Machine-learning estimates, not calculations

Within ML-predicted r²SCAN+rVV10, Pm-3n Mo3Ge(100) on I41md NbAs(001) is found to have a work of interfacial separation of 5.15 J m-2.
P6̄2m Pd₂Si(112̄1) on Fm3̄m Ni(100) was studied in ML-predicted r²SCAN+rVV10, where its work of interfacial separation equals 4.08 J m-2.
P6/mmm LaGa₂(101̄1) on Pn3̄m Cu₂O(110) was studied in ML-predicted r²SCAN+rVV10 (remark: this method failed a lab check: work of separation), where its work of interfacial separation equals 2.45 J m-2.
Within ML-predicted r²SCAN+rVV10, I4/mmm Y₂BiO₂(103) on P4̄m2 AlGaAs₂(100) [zincblende (110)] (remark: this method failed a lab check: work of separation) is found to have a work of interfacial separation of 0.94 J m-2.
I4/mcm Nb5Si3(101) on I4/mmm KAgO(110) was studied in ML-predicted r²SCAN+rVV10 (remark: this method failed a lab check: work of separation), where its work of interfacial separation equals 1.89 J m-2.
Within ML-predicted r²SCAN+rVV10, P6₃/mmc NiSb(101̄0) on P6₃/mmc Ti(101̄1) is found to have a work of interfacial separation of 3.2 J m-2.
P6₃/mmc CuS(0001) on Fm3̄m Na₂O(111) was studied in ML-predicted r²SCAN+rVV10 (remark: this method failed a lab check: work of separation), where its work of interfacial separation equals 0.95 J m-2.
P6₃/mcm Y₅Si₃(101̄0) on Fm3̄m Ag(100) was studied in ML-predicted r²SCAN+rVV10, where its work of interfacial separation equals 2.18 J m-2.
P6/mmm AlB₂(0001) on Pnna BiTaO₄(100) was studied in ML-predicted r²SCAN+rVV10 (remark: this method failed a lab check: work of separation), where its work of interfacial separation equals 1.83 J m-2.
P6₃/mmc V₂GaC(101̄0) on Fm3̄m Ag(110) was studied in ML-predicted r²SCAN+rVV10, where its work of interfacial separation equals 1.73 J m-2.
Within ML-predicted r²SCAN+rVV10, P4/mmm BaNb₄O₆(100) on Pnma SrHfO₃(010) (remark: this method failed a lab check: work of separation) is found to have a work of interfacial separation of 2.96 J m-2.
Within ML-predicted r²SCAN+rVV10, Im-3m Li(100) on Pm-3m YbIn(111) is found to have a work of interfacial separation of 1.71 J m-2.
Pm-3n Mo3Si(110) on P63/m Ti3Se4(10-10) was studied in ML-predicted r²SCAN+rVV10, where its work of interfacial separation equals 2.47 J m-2.
Fm3̄m PtIn₂(111) on Fm3̄m Co₂MnGa(110) was studied in ML-predicted r²SCAN+rVV10, where its work of interfacial separation equals 2.29 J m-2.
I4/mcm Ta₂Ni(110) on Im3̄m Nb(110) was studied in ML-predicted r²SCAN+rVV10, where its work of interfacial separation equals 4.81 J m-2.
R3̄c Ni₃C(112̄3) on Pm3̄m YbHg(110) was studied in ML-predicted r²SCAN+rVV10, where its work of interfacial separation equals 2.99 J m-2.